Neural-network predictions for real and hypothetical materials (not calculations).

K2Ag2ThS4 (C2/m), (001) surface by ML-RPBE -> RPBE adsorption energy of O 1.9 eV
AlMo2 (#164), (0001) surface plane by ML-r²SCAN -> DFT-r2SCAN NH3 adsorption energy -1.0 eV
C4Na (#2), (011) surface plane by ML-RPBE -> RPBE adsorption energy of O 0.3 eV
Cu2CoGa (F-43m), (111) surface by ML-RPBE -> RPBE adsorption energy of O 0.4 eV
USiS (I4/mmm), (001) surface by ML-r²SCAN -> DFT-r2SCAN COOH adsorption energy -0.3 eV
FeIr6Ni5 (#71), (121) surface plane by ML-RPBE -> RPBE adsorption energy of O 0.3 eV
WNi6Ir (C2), (011) surface by an ML model of the study of adsorption in HSE06+D4 (starting from r2SCAN+rVV10's structures) -> HSE06-D4 adsorption energy of CO -2.5 eV
CuMg3Y3 (#63), (110) surface plane by an ML model of the study of adsorption in HSE06+D4 (starting from r2SCAN's structures) -> adsorption energy of nitrogen from HSE06 with the D4 dispersion correction -2.5 eV